- AlGaSb (Al content 87.5%)/GaAsP (P content 68.75%) heterostructure, (110) orientation, at the in-plane lattice constant of Al<sub>0.1875</sub>Ga<sub>0.8125</sub>Sb: ML-HSE06 + spin-orbit coupling (remark: this method failed a lab check) valence band lineup (Al<sub>0.875</sub>Ga<sub>0.125</sub>Sb measured from GaAs<sub>0.3125</sub>P<sub>0.6875</sub>) 0.08 eV
- Si0.09375Ge0.90625/GaAs0.8125Sb0.1875 on InP(001): ML-HSE06 + spin-orbit coupling (remark: this method failed a lab check) valence band lineup (Si<sub>0.09375</sub>Ge<sub>0.90625</sub> measured from GaAs<sub>0.8125</sub>Sb<sub>0.1875</sub>) 0.35 eV
- Ge/In<sub>0.5625</sub>Al<sub>0.4375</sub>As<sub>0.9375</sub>Sb<sub>0.0625</sub> heterostructure, (001) orientation, at the in-plane lattice constant of MgS<sub>0.3125</sub>Se<sub>0.6875</sub>: ML-HSE06 + spin-orbit coupling (remark: this method failed a lab check) valence band lineup (Ge measured from In<sub>0.5625</sub>Al<sub>0.4375</sub>As<sub>0.9375</sub>Sb<sub>0.0625</sub>) 0.71 eV
- InAlP (In content 56.25%)/InGaAs (In content 25%) heterostructure, (001) orientation, at the in-plane lattice constant of GaAs: ML-HSE06 + spin-orbit coupling (remark: this method failed a lab check) valence band lineup (In<sub>0.5625</sub>Al<sub>0.4375</sub>P measured from In<sub>0.25</sub>Ga<sub>0.75</sub>As) -0.80 eV
- SiGe (Ge content 31.25%)/ZnS<sub>0.5</sub>Se<sub>0.3125</sub>Te<sub>0.1875</sub> heterostructure, (001) orientation, at the in-plane lattice constant of Ge<sub>0.9</sub>Sn<sub>0.1</sub>: ML-HSE06 + spin-orbit coupling (remark: this method failed a lab check) valence band lineup (Si<sub>0.6875</sub>Ge<sub>0.3125</sub> measured from ZnS<sub>0.5</sub>Se<sub>0.3125</sub>Te<sub>0.1875</sub>) 0.80 eV
- InSb/InAsP (P content 31.25%) heterostructure, (001) orientation, at the in-plane lattice constant of AlSb: ML-HSE06 + spin-orbit coupling (remark: this method failed a lab check) valence band lineup (InSb measured from InAs<sub>0.6875</sub>P<sub>0.3125</sub>) 0.86 eV
- InP/MgSeTe (Te content 18.75%) heterostructure, (001) orientation, at the in-plane lattice constant of InAs: ML-HSE06 + spin-orbit coupling (remark: this method failed a lab check) valence band lineup (InP measured from MgSe<sub>0.8125</sub>Te<sub>0.1875</sub>) 0.92 eV
- In<sub>0.5625</sub>Al<sub>0.0625</sub>Ga<sub>0.375</sub>As/InAsP (P content 87.5%) heterostructure, (001) orientation, at the in-plane lattice constant of InP: ML-HSE06 + spin-orbit coupling (remark: this method failed a lab check) valence band lineup (In<sub>0.5625</sub>Al<sub>0.0625</sub>Ga<sub>0.375</sub>As measured from InAs<sub>0.125</sub>P<sub>0.875</sub>) 0.34 eV
- InGaAs (In content 31.25%)/Al<sub>0.125</sub>Ga<sub>0.875</sub>As<sub>0.875</sub>Sb<sub>0.125</sub> heterostructure, (001) orientation, at the in-plane lattice constant of InP: ML-HSE06 + spin-orbit coupling (remark: this method failed a lab check) valence band lineup (In<sub>0.3125</sub>Ga<sub>0.6875</sub>As measured from Al<sub>0.125</sub>Ga<sub>0.875</sub>As<sub>0.875</sub>Sb<sub>0.125</sub>) -0.11 eV
- Al0.875Ga0.125As/ZnSe on Ge(001): ML-HSE06 + spin-orbit coupling (remark: this method failed a lab check) valence band lineup (Al<sub>0.875</sub>Ga<sub>0.125</sub>As measured from ZnSe) 0.51 eV
- InGaAs (In content 37.5%)/In<sub>0.625</sub>Al<sub>0.3125</sub>Ga<sub>0.0625</sub>As<sub>0.75</sub>P<sub>0.25</sub> heterostructure, (001) orientation, at the in-plane lattice constant of In<sub>0.0625</sub>Ga<sub>0.9375</sub>As: ML-HSE06 + spin-orbit coupling (remark: this method failed a lab check) valence band lineup (In<sub>0.375</sub>Ga<sub>0.625</sub>As measured from In<sub>0.625</sub>Al<sub>0.3125</sub>Ga<sub>0.0625</sub>As<sub>0.75</sub>P<sub>0.25</sub>) 0.22 eV
- GaAsSb (Sb content 93.75%)/HgZnSe (Hg content 31.25%) heterostructure, (110) orientation, at the in-plane lattice constant of ZnTe: ML-HSE06 + spin-orbit coupling (remark: this method failed a lab check) valence band lineup (GaAs<sub>0.0625</sub>Sb<sub>0.9375</sub> measured from Hg<sub>0.3125</sub>Zn<sub>0.6875</sub>Se) 1.04 eV